Machine-learning estimates for materials that may not exist:

According to ML-r2SCAN+rVV10, amorphous Te66Bi30Ge4 oxide (remark: a learned potential made the glass) has a formation energy of -1.2 eV/atom. According to ML-r2SCAN+rVV10, AgSbS2 (Pmn21) has an energy of formation of -0.2 eV per atom.